Estimates for ideal, clean interfaces

With ML-estimated r2SCAN+rVV10, we obtain for orthorhombic CsCuO (100) on top of orthorhombic Si2CN4 (100) a work of separation of 1.1 J/m².
With ML-estimated r2SCAN+rVV10, we obtain for cubic HfRu (110) on top of orthorhombic Ni3B (010) a work of separation of 4.8 J/m².
Calculations on Im-3m Ta(110) on P63/mmc SrAgP(0001) with ML-estimated r2SCAN+rVV10 (remark: this method failed a lab check: work of separation) yield a work of separation of 2.7 J/m².
With ML-estimated r2SCAN+rVV10, we obtain for pyrite-type PdSb2 (100) on top of tetragonal BaTiO3 (100) (remark: this method failed a lab check: work of separation) a work of separation of 0.6 J/m².
With ML-estimated r2SCAN+rVV10, we obtain for trigonal Sc2C (10-10) on top of trigonal GeO2 (10-10) (remark: this method failed a lab check: work of separation) a work of separation of 3.6 J/m².
With ML-estimated r2SCAN+rVV10, we obtain for tetragonal Si3Ge (112) [diamond structure (110)] on top of rhombohedral KLaTe2 (11-20) a work of separation of 0.9 J/m².
Calculations on Pm-3m LaB6(111) on Pm-3m VTc(100) with ML-estimated r2SCAN+rVV10 yield a work of separation of 3.3 J/m².
With ML-estimated r2SCAN+rVV10, we obtain for Pbam Ru5Si3(110) on Fm-3m HfO2(110) (remark: this method failed a lab check: work of separation) a work of separation of 1.7 J/m².
Calculations on hexagonal perovskite Ba5Nb4O15 (0001) on top of α-Li2O (111) with ML-estimated r2SCAN+rVV10 yield a work of separation of 0.7 J/m².
Calculations on P4/mmm NbRu(101) on Pm-3m Pd3Sn(110) with ML-estimated r2SCAN+rVV10 yield a work of separation of 3.8 J/m².
Calculations on orthorhombic GeS (001) on top of α-GaGeTe (0001) with ML-estimated r2SCAN+rVV10 yield a work of separation of 0.2 J/m².
Calculations on CsCl-type VTc (111) on top of monoclinic TaTe2 (20-1) with ML-estimated r2SCAN+rVV10 yield a work of separation of 1.8 J/m².
Calculations on cubic PdCu3 (110) on top of rhombohedral ZnTiO3 (0001) with ML-estimated r2SCAN+rVV10 (remark: this method failed a lab check: work of separation) yield a work of separation of 1.6 J/m².
With ML-estimated r2SCAN+rVV10, we obtain for P21/m MoTe2(001) on I4/m Ti5Te4(100) a work of separation of 0.2 J/m².
With ML-estimated r2SCAN+rVV10, we obtain for P4/nmm PaAs2(001) on Pnma Cr3C(011) a work of separation of 3.1 J/m².
With ML-estimated r2SCAN+rVV10, we obtain for tetragonal LaCuOSe (101) on top of orthorhombic SiS2 (100) a work of separation of 0.3 J/m².